# Learned estimates of DFT results for real and hypothetical materials (not calculations)

1. intermetallic Sc2Mn6Al3In (Cmm2, no. 35): ML-r2SCAN meta-GGA λ × ρ0 32.8 ×10⁻¹⁶ Ω m²
2. Tl2Ni3Se4 (Fddd): ML-r2SCAN+rVV10 and r2SCAN polaron binding energy E_pol (electron) 8 meV
3. GdBa2PO6 (R-3, no. 148): ML-r2SCAN meta-GGA θCW -6 K
4. InYCaSrO6 (11-1) surface (P-1, no. 2), from the bulk band edges: ML-HSE06 hybrid DFT E_vac − E_CBM 2.02 eV
5. Mg4Ti22Al23 (C222): ML-r2SCAN meta-GGA bulk modulus −V(∂P/∂V) 109 GPa
6. sodium lithium aluminum fluoride (Na3LiAl2F10) (P-1, no. 2), temp. 300 K: ML-r2SCAN meta-GGA median mean free path Λ of thermal energy carriers 7.7 nm
7. BeSiAsP (I212121), (011) surface: ML-r2SCAN meta-GGA mean of the two principal surface stresses (tension positive) 3.08 N/m
8. intermetallic Y4Zr3Ti3Al10 (Pmma, no. 51): ML-r2SCAN meta-GGA R at the reflectance dip 49.2 %
9. rubidium silver palladium chloride (Rb3Ag2PdCl9) (P-3m1, no. 164): ML-r2SCAN+rVV10 VLT (10 nm film) 83.6 %
10. GeCl2 (germanium dichloride) (C2/c, no. 15): ML-r2SCAN+rVV10 electron effective mass mn* (density of states) 1.04 m_e
11. CH8GaLiN2O (C2/c, no. 15): ML-r2SCAN+SOC magnitude of the conduction-band spin splitting 0.0 meV
12. Cd4GeS5 (I4, no. 79): ML-r2SCAN shifted to the HSE06 gap ideal solar cell efficiency for a 0.5 μm thick absorber with direct absorption only 11.1 %
13. beryllium aluminum phosphide (Be5Al2P) (I4/mcm, no. 140): ML-r2SCAN meta-GGA C13 46 GPa
14. Hf2Si18Ni3SnPt6 (P-3m1): ML-r2SCAN meta-GGA mean interband ε″ (800–2500 nm) 30.8
15. Ba2RhPd4In3 (P-4m2): ML-r2SCAN meta-GGA λ × ρ0 19.1 ×10⁻¹⁶ Ω m²
16. barium nickel palladium oxide (Ba2NiPdO5) (Cmc21, no. 36): ML-r2SCAN+U c-axis hole effective mass 4.3 m_e
17. HfZr2Au6 (C2/m): ML-r2SCAN meta-GGA λ × ρ0 21.4 ×10⁻¹⁶ Ω m²
18. Ga5Er3O12 garnet: ML-r2SCAN meta-GGA bulk modulus −V(∂P/∂V) 184 GPa
19. Ta2SiAg6Te7S6 (R3m): ML-r2SCAN+rVV10 and r2SCAN valence-band Fröhlich constant 0.42
20. intermetallic Mg10AuSn6 (P-31m, no. 162): ML-r2SCAN meta-GGA absorptive part of the interband relative permittivity at 2 eV 31.0
21. intermetallic Pd8In2Sn (C2/m, no. 12): ML-r2SCAN meta-GGA ratio of absorption cross-section to particle volume for a small sphere suspended in water at wavelengths of 400 to 700 nm 23.2 μm²/μm³
22. PO2 (P-4c2, no. 116): ML-r2SCAN+SOC spin-splitting energy ΔE (VB) 0.00 meV
23. C14H8N2O4 (Pc, no. 7): ML-r2SCAN meta-GGA F_vib(50 K) 193.6 meV per atom
24. WRhOAs3 (C2/m): ML-r2SCAN meta-GGA unscreened free-carrier plasma energy ħω_p 2.59 eV